Estimates, from a fitted model

compound | ML-estimated forbidden gap [eV]
BaHfO2.8P0.2 | 4.16
SrAg2GeSe4 | 1.38
GaInK2Se4 | 2.58
Li3In0.75Ga0.25P2 | 2.00
Cs2Ag2Hg2As2S7 | 2.22
cesium silver bismuth selenide (Cs3AgBi4Se8) (C2/c) | 0.71
Al2Zn2Cd7Te8Se4 | 1.88
KLi2.76Cs0.24B4O8 | 6.51
Ga6Cu5GeS15 | 2.07
Na2Cd(SiO3)2 | 4.88
Ge2AgS4 | 2.12
Fe0.18Ga2.82IO8 | 3.20
tantalum manganese sulfide (Ta2Mn3S8) | 1.25
BIr0.08Rh0.92O3 | 2.27
B14LiRh | 1.75
thallium oxide (TlO2) | 1.92